Approximate values from a learned model for materials that may not exist (not simulated directly)

ML-HSE06+SOC run on interface of AlAs1−xPx (x = 0.5) with InAs1−xPx (x = 0.625), (110) orientation, at the in-plane lattice constant of AlAs0.0625Sb0.9375 (remark: this method failed a lab check) finished: valence-band offset (AlAs0.5P0.5 minus InAs0.375P0.625) = -0.12 eV
ML-HSE06+SOC run on InAs0.0625P0.9375/In0.8125Al0.1875Sb on InAs(110) (remark: this method failed a lab check) finished: valence-band offset (InAs0.0625P0.9375 minus In0.8125Al0.1875Sb) = -1.10 eV
ML-HSE06+SOC run on interface of Si1−xSnx (x = 0.125) with Si1−xGex (x = 0.96875), (001) orientation, at the in-plane lattice constant of InP (remark: this method failed a lab check) finished: valence-band offset (Si0.875Sn0.125 minus Si0.03125Ge0.96875) = -0.40 eV
ML-HSE06+SOC run on interface of Al0.3125Ga0.6875As0.75Sb0.25 with AlAs, (001) orientation, at the in-plane lattice constant of InP0.6875Sb0.3125 (remark: this method failed a lab check) finished: valence-band offset (Al0.3125Ga0.6875As0.75Sb0.25 minus AlAs) = 0.52 eV
ML-HSE06+SOC run on interface of In0.8125Ga0.1875As0.5P0.5 with MgS1−xSex (x = 0.5), (001) orientation, at the in-plane lattice constant of In0.5Al0.5As0.5625P0.4375 (remark: this method failed a lab check) finished: valence-band offset (In0.8125Ga0.1875As0.5P0.5 minus MgS0.5Se0.5) = 1.90 eV
ML-HSE06+SOC run on interface of InxAl1−xN (x = 0.0625) with AlxGa1−xN (x = 0.875), (10−10) orientation, at the in-plane lattice constant of GaN (remark: this method failed a lab check) finished: valence-band offset (In0.0625Al0.9375N minus Al0.875Ga0.125N) = -0.03 eV
ML-HSE06+SOC run on interface of ZnS1−xSex (x = 0.8125) with Si1−xGex (x = 0.875), (001) orientation, at the in-plane lattice constant of Si0.28125Ge0.59375Sn0.125 (remark: this method failed a lab check) finished: valence-band offset (ZnS0.1875Se0.8125 minus Si0.125Ge0.875) = -1.43 eV
ML-HSE06+SOC run on interface of AlAs1−xSbx (x = 0.3125) with MgS1−xSex (x = 0.3125), (001) orientation, at the in-plane lattice constant of GaAs (remark: this method failed a lab check) finished: valence-band offset (AlAs0.6875Sb0.3125 minus MgS0.6875Se0.3125) = 2.43 eV
ML-HSE06+SOC run on In0.5Al0.5As/Cd0.4375Mg0.5625S0.4375Se0.5625 on InP(110) (remark: this method failed a lab check) finished: valence-band offset (In0.5Al0.5As minus Cd0.4375Mg0.5625S0.4375Se0.5625) = 1.38 eV
ML-HSE06+SOC run on interface of InxGa1−xAs (x = 0.3125) with InxGa1−xAs (x = 0.5), (001) orientation, at the in-plane lattice constant of AlAs (remark: this method failed a lab check) finished: valence-band offset (In0.3125Ga0.6875As minus In0.5Ga0.5As) = -0.05 eV
ML-HSE06+SOC run on interface of MgS1−xSex (x = 0.625) with InP, (001) orientation, at the in-plane lattice constant of InP (remark: this method failed a lab check) finished: valence-band offset (MgS0.375Se0.625 minus InP) = -1.45 eV
ML-HSE06+SOC run on interface of ZnO with InxGa1−xN (x = 0.375), (0001) orientation, at the in-plane lattice constant of Cd0.125Zn0.875O (remark: this method failed a lab check) finished: valence-band offset (ZnO minus In0.375Ga0.625N) = -0.26 eV
ML-HSE06+SOC run on interface of InxGa1−xSb (x = 0.0625) with InxAl1−xAs (x = 0.125), (110) orientation, at the in-plane lattice constant of InP (remark: this method failed a lab check) finished: valence-band offset (In0.0625Ga0.9375Sb minus In0.125Al0.875As) = 1.33 eV
ML-HSE06+SOC run on interface of InxGa1−xSb (x = 0.25) with In0.1875Al0.8125As0.875Sb0.125, (110) orientation, at the in-plane lattice constant of Ge (remark: this method failed a lab check) finished: valence-band offset (In0.25Ga0.75Sb minus In0.1875Al0.8125As0.875Sb0.125) = 1.40 eV
ML-HSE06+SOC run on interface of AlxGa1−xAs (x = 0.0625) with In0.8125Ga0.1875As0.4375P0.5625, (110) orientation, at the in-plane lattice constant of GaAs (remark: this method failed a lab check) finished: valence-band offset (Al0.0625Ga0.9375As minus In0.8125Ga0.1875As0.4375P0.5625) = -0.06 eV
ML-HSE06+SOC run on In0.125Al0.875P/Zn0.875Cd0.125Se on ZnSe(001) (remark: this method failed a lab check) finished: valence-band offset (In0.125Al0.875P minus Zn0.875Cd0.125Se) = 0.07 eV